- Sc₁₆Zn₃Ag₁₂Rh₇ (P31m, trigonal): ML-r²SCAN spectral reflectance R(λ) at 633 nm 53.7 %
- Co₄Sb₃Se₅ (R3, rhombohedral): ML-r²SCAN spectral reflectance R(λ) at 633 nm 49.3 %
- Ca5Sc5Al5Ir4Pt6 (R3): ML-r²SCAN spectral reflectance R(λ) at 633 nm 51.8 %
- SrSc₄Al (Pmma, orthorhombic): ML-r²SCAN spectral reflectance R(λ) at 633 nm 55.2 %
- Y2CuAu3Ge4 (P-4m2): ML-r²SCAN spectral reflectance R(λ) at 633 nm 55.3 %
- SrMg₄Ga (P6₃/m, hexagonal): ML-r²SCAN spectral reflectance R(λ) at 633 nm 70.6 %
- PdAu₃Si (Cmcm, orthorhombic): ML-r²SCAN spectral reflectance R(λ) at 633 nm 60.2 %
- Sn₆Zn₅Ga (Cmmm, orthorhombic): ML-r²SCAN spectral reflectance R(λ) at 633 nm 82.8 %
- MgMnCo4As4 (P-1): ML-r²SCAN spectral reflectance R(λ) at 633 nm 49.0 %
- Hf₃Sc₇SiC₅S₄ (I-4c2, tetragonal): ML-r²SCAN spectral reflectance R(λ) at 633 nm 33.5 %
- YMgRhCu (P3m1, trigonal): ML-r²SCAN spectral reflectance R(λ) at 633 nm 58.1 %
- Ca2Cu4Sb3Ge (P-4m2): ML-r²SCAN spectral reflectance R(λ) at 633 nm 37.7 %